| crystal | symmetry | theory | transverse sound velocity [km s⁻¹] |
|---|---|---|---|
| Al7Li2La3 | #166 | ML-r2SCAN | 3.52 |
| VMgLiSeO6F2 | #2 | ML-r2SCAN | 3.27 |